amorphous Sb48Se36Te16 / ML-r2SCAN with HSE06's shift (remark: a learned potential made the glass; this method failed a lab check) / predicted Tauc gap 0.78 eV
a-SiAlON (31.4 at.% Si, 9.4 at.% Al, 24.3 at.% O and 35 at.% N) / ML-r2SCAN with HSE06's shift (remark: a learned potential made the glass; this method failed a lab check) / predicted Tauc gap 5.04 eV